Task: estimate the ML-r²SCAN+rVV10 result for C16H12MnN8 [P2/m].
Answer: enthalpy of formation 0.1 eV atom⁻¹

Task: estimate the ML-r²SCAN and HSE06 result for Ga5O12Y3 [I212121].
Answer: ε_s 13

Q: What does ML-r²SCAN give for VSi2 on InAs(001)?
A: The interface energy E_int is 1.6 J m-2.

Q: What does ML-r²SCAN give for CaGe2HfO15Sn4 [C2]?
A: The electronic dielectric constant is 3.8.